Properties predicted by machine learning for possibly hypothetical materials (not simulated directly)

amorphous Al63B29Zr8 oxide by ML-DFT (r2SCAN) (remark: a learned potential made the glass) -> static dielectric constant 8
CaCd on amorphous Al2O3 with 2 O/nm² between them by ML-DFT (r2SCAN) (remark: a learned potential made the glass; this method failed a lab check) -> effective metal work function 3.4 eV
AuSb11O12Br12 (P1) by ML-HSE06+D3 -> estimated electronic band gap 1.8 eV
non-crystalline Te0.61Ge0.26Si0.13 by ML-hybrid DFT (HSE06) (remark: a learned potential made the glass) -> estimated E_g (without band tails) 1.4 eV
Gd2HfO5 (Cmcm) by ML-PBE0 -> static k value 12
non-crystalline Si0.52P0.27B0.21O2.03 by ML-r2SCAN+rVV10 (remark: a learned potential made the glass) -> ΔE_f -2.7 eV atom⁻¹
Sn3TeS2(11-20) slab (P3m1) by ML-RPBE -> RPBE ΔE_ads(*C) 4.6 eV
Ga2Al3Sb3Te3 (P1), neutral V_Al center, in the aluminum-rich limit by ML-DFT (r2SCAN) -> formation enthalpy 2.3 eV